A fitted model's guesses (not calculations):

PdRh2Sb6 (P6_3/m, No. 176) by ML-PBEsol+SOC → electrical resistivity at 300 K 42.8 micro-ohm cm
Be2Ni5Ta (P4/mmm, No. 123) by ML-DFT-r2SCAN → electrical resistivity at 300 K 16.8 micro-ohm cm
NbNi3Pt4 (I4/mmm) by ML-DFT-PBEsol → electrical resistivity at 300 K 28.6 micro-ohm cm
C3NbZr2 (P-3m1, No. 164) by ML-DFT-r2SCAN → electrical resistivity at 300 K 28.6 micro-ohm cm
SrTa11Si24 (C2) by ML-DFT-r2SCAN → electrical resistivity at 300 K 61 micro-ohm cm
AlCo8Si4 (R-3m, No. 166) by ML-DFT-PBEsol → electrical resistivity at 300 K 17.2 micro-ohm cm
AlGa2Ti9 (P4/mmm, No. 123) by ML-DFT-r2SCAN → electrical resistivity at 300 K 59 micro-ohm cm
Ba5Cu5Pb (P-6m2, No. 187) by ML-DFT-r2SCAN → electrical resistivity at 300 K 75 micro-ohm cm